Surrogate-model predictions

Compound; Symmetry; System; Method; Remark; Result
β-Ga2O3; -; Ca-Be pair (Ca_Ga–Be_i); estimated HSE06 hybrid DFT; -; E_b for neutral defects (> 0 is attractive) 4.33 eV
rutile SnO2; P42/mnm; S on O's site next to Te on O's site; estimated HSE06 hybrid DFT; shallow levels aren't counted; (6+/4+) level's depth below the conduction band minimum 2.27 eV
alpha-quartz GeO2; P3121; P on Ge's site next to W on Ge's site; estimated HSE06 hybrid DFT; shallow levels aren't counted; (3+/2+) level's depth below the conduction band minimum 3.35 eV
zinc-blende GaP; -; migration of the Be_Ga–Va_Ga pair, -4 charge state; ML-estimated HSE06 hybrid DFT; -; migration barrier 2.1 eV
diamond cubic Si; Fd-3m, No. 227; C-O pair (C_Si–O_Si); ML-predicted HSE06 hybrid DFT; shallow levels aren't counted; (0/-) level relative to the valence band maximum 1.06 eV
theta-Al2O3; C2/m; Cl on O's site next to W on Al's site; estimated HSE06 hybrid DFT; -; E_b for E_F at the VBM (> 0 is attractive) -1.31 eV
zinc-blende SiGe; -; Be-Cu pair (Be_i–Cu_i), an ordered alloy; surrogate HSE06 hybrid DFT; -; E_b for (Be_i–Cu_i)′ formed from Be_i^× + Cu_i′ (> 0 is attractive) 0.58 eV
alpha-quartz SiO2; P3221; Al on Si's site next to O on Si's site; estimated HSE06 hybrid DFT; shallow levels aren't counted; (-/2-) level relative to the valence band maximum 5.77 eV
monoclinic HfO2; P2_1/c, No. 14; Lu-O pair (Lu_Hf–O_i); ML-estimated HSE06 hybrid DFT; shallow levels aren't counted; (0/-) level relative to the valence band maximum 1.22 eV
cubic In2O3; -; Ge-P pair (Ge_In–P_In); ML-predicted HSE06 hybrid DFT; -; E_b for (Ge_In–P_In)^• formed from Ge_In^• + P_In^× (> 0 is attractive) 0.36 eV
wurtzite BeO; -; Ga hopping between interstitial positions, +3 charge state; estimated r2SCAN meta-GGA; -; migration barrier 1.5 eV
3C-SiC; -; B-F pair (B_Si–F_i); ML-estimated HSE06 hybrid DFT; shallow levels aren't counted; (0/2-) level relative to the valence band maximum 2.07 eV
bulk 2H-MoS2; -; F hopping between interstitial positions, +1 charge state; estimated r2SCAN meta-GGA; -; migration barrier 1.12 eV
anatase TiO2; -; Lu hopping between interstitial positions, +3 charge state; estimated r2SCAN meta-GGA; -; migration barrier 1.47 eV
wurtzite AlN; -; S-Mn pair (S_N–Mn_i); ML-estimated HSE06 hybrid DFT; shallow levels aren't counted; (3+/2+) level relative to the valence band maximum 1.31 eV
β-Si3N4; -; Sn-Zn pair (Sn_Si–Zn_Si); ML-HSE06 hybrid DFT; shallow levels aren't counted; (0/-) level relative to the valence band maximum 0.78 eV
CdTe; F-43m; vanadium migration by the interstitial mechanism, zinc-blende, charge +1; surrogate r2SCAN meta-GGA; -; migration barrier 0.74 eV
HfZrO4; Pc; P on O's site next to Ti on Hf's site, an ordered alloy; ML-HSE06 hybrid DFT; -; E_b for Fermi level at the host's own trapped hole's level (> 0 is attractive) 1.21 eV
rock-salt MgO; -; Al-Ge pair (Al_Mg–Ge_Mg); surrogate HSE06 hybrid DFT; -; E_b for (Al_Mg–Ge_Mg)^••• formed from Al_Mg^• + Ge_Mg^•• (> 0 is attractive) -0.66 eV
diamond-cubic Ge; Fd-3m; vanadium (V, which isn't a vacancy) on Ge's site next to a vacancy of Ge; surrogate HSE06 hybrid DFT; -; E_b for neutral defects (> 0 is attractive) 1.87 eV
zircon-type HfSiO4; -; Mg-Cl pair (Mg_Hf–Cl_i); surrogate HSE06 hybrid DFT; -; E_b for neutral defects (> 0 is attractive) 4.81 eV
LaAlO3; R-3c; Sn migration by the interstitial mechanism, rhombohedral, charge +4; ML-predicted r2SCAN meta-GGA; -; migration barrier 2.16 eV
InGaZnO4; P2/m; Na on Zn's site next to Si on O's site, an ordered alloy; ML-predicted HSE06 hybrid DFT; -; E_b for neutral defects (> 0 is attractive) 2.31 eV
tetragonal ZrO2; -; migration of the Sn_Zr–Va_Zr pair, -4 charge state; surrogate r2SCAN meta-GGA; -; migration barrier 2.9 eV